These calculated values have been blurred a little, so none is exact.

For the vacancy–H complex (V(Al)–H(i)) in rhombohedral AlLaO3 (R-3c) (remark: the host may rearrange around v_Al–H_i(+2); the host may rearrange around v_Al–H_i(+1)), the (2+/+) thermodynamic transition level above the valence band edge expected from approximate HSE06 hybrid DFT is 0.38 eV.
System: the crystalline Zr3WN4–amorphous ZrO2 interface, with 7 O/nm² at the interface (remark: a learned potential made the glass); functional: approximate r2SCAN meta-GGA; work of separation W_sep without relaxation: 5.18 J/m2.
If you need the impurity energy in bulk Si0.75Ge0.25 relative to bulk silicon for the Si0.75Ge0.25/Si(110) heterojunction with In on an interfacial Ge or Si site (impurity sheet density 1.19×10¹⁴ cm⁻²) (remark: the alloy is an ordered stand-in), approximate r2SCAN meta-GGA gives -0.1 eV.
In this work, the Schottky barrier height for holes for YB12 on top of AlGaN2(10-10) (remark: this method failed its lab check) at the approximate r2SCAN with HSE06 band edges level is 2.4 eV.
The approximate r2SCAN meta-GGA functional places the work of separation W_sep without relaxation for the Ni3Zr–amorphous HfSiO4 interface (remark: a learned potential made the glass) at about 1.71 J/m2.
The impurity segregation energy (interface minus bulk Al0.5Ga0.5As) for beryllium substituted for aluminum or gallium at the interface between Al0.5Ga0.5As and the GaAs(001) substrate (impurity sheet density 1.56×10¹⁴ cm⁻²), according to approximate HSE06 hybrid DFT, is about -0.12 eV.
For the Schottky barrier height for holes for Ni4B3 on top of Si(111) (remark: this method failed its lab check), the approximate r2SCAN with HSE06 band edges value is 0.62 eV.
When the N–vacancy complex (N(B)–V(B)) in h-BN (P63/mmc) (remark: v_B can rearrange into a lower defect) is treated with approximate HSE06 hybrid DFT, the binding energy (isolated defects minus complex) for neutral pair from neutral constituents is about 2.74 eV.
The ideal work of separation (unrelaxed) for ML HfSe2 on a Bi(0001) electrode, according to approximate r2SCAN+rVV10, is about 0.52 J/m2.
